A fitted model's guesses for known or invented materials

Calculations on LaNdO2S (P21/m) with ML-r²SCAN shifted to the HSE06 gap yield a birefringence at 589 nm of 0.06. Calculations on Fr3(B12H12)Br (R-3m) with ML-r²SCAN shifted to the HSE06 gap yield a birefringence at 589 nm of 0.004. With ML-r²SCAN shifted to the HSE06 gap, we obtain for α-AgI3O8 a birefringence at 589 nm of 0.13. With ML-r²SCAN shifted to the HSE06 gap, we obtain for Cs3AgAuBrF12 (Immm) a birefringence at 589 nm of 0.3. Calculations on TbHoSiGeTe6 (I4/mcm) with ML-r²SCAN+rVV10 shifted to the HSE06 gap yield a birefringence at 589 nm of 0.3. With ML-r²SCAN shifted to the HSE06 gap, we obtain for Rb2AgRuF8 (rubidium silver ruthenium fluoride) (Cmmm) a birefringence at 589 nm of 1.3. Calculations on ordered Rb0.5K0.5CaBr3 (R3m) with ML-r²SCAN+rVV10 shifted to the HSE06 gap yield a birefringence at 589 nm of 0.006. With ML-r²SCAN+rVV10 shifted to the HSE06 gap, we obtain for Cs2Rb2CdAs2 (cesium rubidium cadmium arsenide) (R-3m) a birefringence at 589 nm of 1.1. Calculations on Na2CuInBr7 (sodium copper indium bromide) (Pnma) with ML-r²SCAN shifted to the HSE06 gap yield a birefringence at 589 nm of 0.3. Calculations on Ba2Mg2As3 (barium magnesium arsenide) (C2/m) with ML-r²SCAN+rVV10 shifted to the HSE06 gap yield a birefringence at 589 nm of 0.4. With ML-r²SCAN+rVV10 shifted to the HSE06 gap, we obtain for PH4La(C2O4)2 (P21/c) a birefringence at 589 nm of 0.15. Calculations on AgC8H16Zn4Br (I4) with ML-r²SCAN+rVV10 shifted to the HSE06 gap yield a birefringence at 589 nm of 0.04. Calculations on ordered Cs0.5Li0.5LaO2 (Cmcm) with ML-r²SCAN shifted to the HSE06 gap yield a birefringence at 589 nm of 0.03. Calculations on Ba2CrV3O11 (barium chromium vanadium oxide) (P-1) with ML-r²SCAN+U shifted to the HSE06 gap yield a birefringence at 589 nm of 0.09. Calculations on BaPbSn2Se4 (P2/m) with ML-r²SCAN+rVV10 shifted to the HSE06 gap yield a birefringence at 589 nm of 0.23. With ML-r²SCAN shifted to the HSE06 gap, we obtain for BaZnAlF7 (barium zinc aluminum fluoride) (P2_1/c) a birefringence at 589 nm of 0.007.